- Ti12Cr9Ge14C4 (P4/mmm, tetragonal): ML-DFT-r2SCAN lowest plasmon excitation energy 19.3 eV
- intermetallic MgHf2W2 (Cmcm, orthorhombic): ML-DFT-r2SCAN lowest plasmon excitation energy 18.7 eV
- intermetallic La3Rh8Ir (R-3m, rhombohedral): ML-DFT-r2SCAN lowest plasmon excitation energy 10.2 eV
- lanthanum gold arsenide La3Au2As4 (C2/m, monoclinic): ML-r2SCAN+rVV10 lowest plasmon excitation energy 13.5 eV